Machine-learning estimates, not calculations

When the nearest-neighbour configuration of one Al atom in place of a host Ge atom and the Re_Ge substitutional defect in germanium is calculated with surrogate HSE06 (remark: shallow levels aren't counted), the +1/0 charge-state transition energy above the VBM is 0.47 eV.
When an empty Ga lattice site in the first coordination shell of Ge at a site normally held by Ga in zinc-blende GaAs (space group F-43m) is calculated with estimated HSE06, the pair binding energy (Ge_Ga(+1) + v_Ga(-2) → Ge_Ga–v_Ga(-1)) is 0.68 eV.
When an interstitial F atom and Te occupying one O site side by side in monoclinic ZrO2 (space group P21/c) is calculated with surrogate HSE06 (remark: shallow levels aren't counted), the +5/+3 thermodynamic level (from VBM) is 0.9 eV.
When N on the C sublattice adjacent to substitutional Be on the Si site in 3C-SiC is calculated with ML-estimated HSE06, the energy gain upon Be_Si(-1) + N_C(+1) → Be_Si–N_C(0) is 1.17 eV.
When a complex of C in place of one Ga atom and Te in place of one Sb atom in zinc-blende GaSb is calculated with surrogate HSE06, the binding energy for all-neutral constituents is 0.9 eV.
When B on the Y site paired with a Y vacancy with charge -3 in Y2O3 (space group Ia-3) (bixbyite) is calculated with ML-estimated r2SCAN, the migration barrier is 2.23 eV.
We ran ML-predicted HSE06 on an extra, interstitial Co atom next to interstitial H in zinc-blende AlAs and found that its binding energy (positive if they attract) (between neutral defects) is 2.37 eV.
We ran ML-HSE06 on interstitial K beside La in place of one B atom in bulk hexagonal BN and found that its neutral binding energy is 2.3 eV.
We ran surrogate HSE06 on substitutional Na on the Zn sublattice beside a Lu_Zn substitution in zinc-blende ZnS and found that its binding energy with pair and constituents neutral is 3.71 eV.
When the Ge_Si-Na_Si complex in β-Si3N4 (space group P63/m) is calculated with surrogate HSE06 (remark: shallow levels aren't counted), the energy of the -2/-3 transition above the valence band top is 2.6 eV.
We ran estimated HSE06 on the Cr_i-Cr_i complex in silicon (remark: shallow levels aren't counted) and found that its transition level above valence band (+2/+1) is 0.51 eV.
When substitutional Na on the La site as a nearest neighbour of a single Se atom replacing O in hexagonal La2O3 is calculated with ML-predicted HSE06 (remark: shallow levels aren't counted), the transition level for +6/+4 relative to the VBM is 0.52 eV.
When H(i) with charge +1 in In2O3 (bixbyite) is calculated with ML-r2SCAN, the migration enthalpy is 0.93 eV.
When the nearest-neighbour pair of C on the N sublattice and O at an interstitial site in w-AlN is calculated with ML-predicted HSE06 (remark: shallow levels aren't counted), the depth of the +5/+4 level below the CBM is 5.5 eV.
When interstitial H next to interstitial Mn in wurtzite ZnO is calculated with ML-estimated HSE06 (remark: shallow levels aren't counted), the +3/+2 ionization level above the VBM is 0.99 eV.
When a single Y atom replacing Mg and As substituting for O side by side in MgO (space group Fm-3m) is calculated with ML-estimated HSE06 (remark: shallow levels aren't counted), the energy of the +1/0 transition above the valence band top is 2.51 eV.
When phosphorus substituting for oxygen next to yttrium replacing a titanium atom in anatase TiO2 is calculated with estimated HSE06 (remark: shallow levels aren't counted), the transition level above valence band (+6/+4) is 1.91 eV.
When the Ag_In-Y_Ga pair in In0.5Ga0.5As, with In and Ga in alternate (001) planes (the real alloy is mostly random) is calculated with estimated HSE06, the binding energy with the Fermi level at the conduction band's bottom is 0.02 eV.
We ran ML-estimated HSE06 on the Cl_N-Sn_Ga complex in wurtzite GaN and found that its pair binding energy at total charge +3 is -1.42 eV.
We ran ML-r2SCAN on interstitial Co diffusion in Cu2O (space group Pn-3m) (cuprite, charge 0) and found that its migration barrier is 0.5 eV.
We ran ML-predicted HSE06 on the Mn_Hf substitutional defect next to N at an interstitial site in monoclinic HfO2 (remark: shallow levels aren't counted) and found that its location of ε(+2/+1) above the valence band edge is 1.41 eV.
We ran ML-predicted r2SCAN on the Nb_N–V_N complex in rock-salt ZrN and found that its migration barrier is 3.92 eV.
When Zn substituting for W paired with a single W interstitial at nearest-neighbour distance in tungstenite (WS2) (space group P63/mmc) is calculated with surrogate HSE06, the equilibrium binding energy at mid-gap is 3.07 eV.
When the +5 state of interstitial Nb atoms in rhombohedral LiTaO3 is calculated with ML-estimated r2SCAN, the migration barrier is 2.41 eV.